Surrogate-model predictions

* MgO (Fm-3m), interstitial Mn atoms carrying total charge +1, rock-salt: estimated HSE06 migration barrier 0.66 eV
* WS2 (P63/mmc), interstitial Br diffusion, bulk 2H, charge +1: surrogate HSE06 migration barrier 0.75 eV
* TaN (P-6m2), Co_N–V_N complex, WC-type: ML-r2SCAN migration barrier 4.74 eV
* Sc2O3, interstitially diffusing Sn in the 0 charge state, bixbyite: estimated r2SCAN rate-limiting migration barrier 1.27 eV
* La2O3, Se on interstitial sites in charge state +2, hexagonal: ML-estimated r2SCAN kinetic barrier to long-range diffusion 1.36 eV
* CdTe (F-43m), migration of interstitial In, zinc-blende, charge +1: surrogate r2SCAN migration barrier 0.87 eV
* YF3 (Pnma), B migration by the interstitial mechanism, orthorhombic, charge -1: surrogate r2SCAN migration barrier 1.18 eV
* Ga2O3, Te_O–V_O pair, q = +2, β-phase: surrogate r2SCAN migration barrier 3.06 eV
* SiC (F-43m), Ti_int^+1, 3C: ML-estimated HSE06 migration barrier 2.4 eV
* tetragonal ZrO2, Ti_Zr–V_Zr complex carrying total charge -4: ML-predicted r2SCAN migration barrier 2.8 eV
* bulk 2H-WSe2, -1 state of Ga_int: ML-r2SCAN migration barrier 1.28 eV
* TiO2 (I41/amd), Ba migration by the interstitial mechanism, anatase, charge +2: surrogate r2SCAN migration enthalpy 1.05 eV